# Predictions of a model fitted to DFT for possibly hypothetical materials

With ML-r2SCAN+rVV10 with HSE06 band edges, we obtain for Hg on Ga's site in HgGa2Se4 in I-4 (remark: further charges may be stable) a transition level below conduction band (0/-1) of 1.53 eV. Calculations on Cd on Ba's site in BaMn2Bi2 in P-3m1 with ML-DFT-HSE06 (remark: further charges may be stable) yield a transition level below conduction band (0/-1) of 0.28 eV. With ML-r2SCAN with HSE06 band edges, we obtain for the Cl$_{S}$ defect in stannite SnBeCu$_2$S$_4$ (remark: further charges may be stable) a transition level below conduction band (0/-1) of 0.28 eV. With ML-DFT-HSE06, we obtain for the H$_{i}$ defect in Zn$_2$CuSr$_2$P$_3$ in P6$_3$/mmc (remark: further charges may be stable) a transition level below conduction band (0/-1) of 0.66 eV. With ML-r2SCAN with HSE06 band edges, we obtain for Li vacancy in Li3SbSe3 in Pnma (remark: further charges may be stable) a transition level below conduction band (0/-1) of 2.18 eV. Calculations on the Ti$_{Al}$ defect in aluminum nitride (AlN) in P6$_3$mc with ML-DD-RSH-CAM (remark: further charges may be stable) yield a transition level below conduction band (0/-1) of 0.76 eV. With ML-DD-RSH-CAM, we obtain for the Cr$_{Ga}$ defect in GaTeBr in Pnnm (remark: further charges may be stable) a transition level below conduction band (0/-1) of 1.54 eV. With ML-r2SCAN with HSE06 band edges, we obtain for interstitial F in Sr3HfF10 in Cmcm (remark: further charges may be stable) a transition level below conduction band (0/-1) of 6.55 eV.